# Learned estimates of DFT results for materials that may not exist (not simulated directly)

Bi2CaSe4 (#12) was studied in ML-r²SCAN+rVV10, where its average phonon frequency equals 117 cm^-1.
Mn6AlGa18Ir4 (P21/m) was studied in ML-r²SCAN, where its average phonon frequency equals 161 cm^-1.
Within ML-r²SCAN, ZnNiAsPIr2 (#166) is found to have an average phonon frequency of 185 cm^-1.
Within ML-r²SCAN, TbMoO4F (P21/c) is found to have an average phonon frequency of 359 cm^-1.
RbAu3Sn4 (P4/mmm) was studied in ML-r²SCAN, where its average phonon frequency equals 84 cm^-1.
Y6BiAs2Se3 (#12) was studied in ML-r²SCAN+rVV10, where its average phonon frequency equals 138 cm^-1.
MgCdO2 (#166) was studied in ML-r²SCAN, where its average phonon frequency equals 302 cm^-1.
Within ML-r²SCAN+rVV10, DyCuSb2 (P4/nmm) is found to have an average phonon frequency of 111 cm^-1.
Within ML-r²SCAN, Hf2Pb (#139) is found to have an average phonon frequency of 102 cm^-1.
Cs3Nb2Br9 (#194) was studied in ML-r²SCAN+U+rVV10, where its average phonon frequency equals 107 cm^-1.
Within ML-r²SCAN+rVV10, MgZn2Be2Te5 (#1) is found to have an average phonon frequency of 192 cm^-1.
Rb3Zn6Cd2Se5S8 (C2/c) was studied in ML-r²SCAN, where its average phonon frequency equals 156 cm^-1.
Within ML-r²SCAN+rVV10, C6H4Cl2CuN2O (#11) is found to have an average phonon frequency of 920 cm^-1.
Na2Sb2(As2O4)F6 (#15) was studied in ML-r²SCAN, where its average phonon frequency equals 279 cm^-1.
Within ML-r²SCAN, Sc3BiO7 (#63) is found to have an average phonon frequency of 348 cm^-1.
TiFe6Ge6 (#191) was studied in ML-r²SCAN, where its average phonon frequency equals 196 cm^-1.
AgPb2IO6 (#205) was studied in ML-r²SCAN, where its average phonon frequency equals 272 cm^-1.
Within ML-r²SCAN, MgSiTeO6 (#149) is found to have an average phonon frequency of 471 cm^-1.
Within ML-r²SCAN+rVV10, InAsS3 (Pnma) is found to have an average phonon frequency of 192 cm^-1.
BaY2Se4 (#62) was studied in ML-r²SCAN, where its average phonon frequency equals 128 cm^-1.
Within ML-r²SCAN, MgScF5 (#15) is found to have an average phonon frequency of 304 cm^-1.
Within ML-r²SCAN+U, Ag8SF6 (R-3) is found to have an average phonon frequency of 147 cm^-1.
Cr3Si5B (#63) was studied in ML-r²SCAN, where its average phonon frequency equals 351 cm^-1.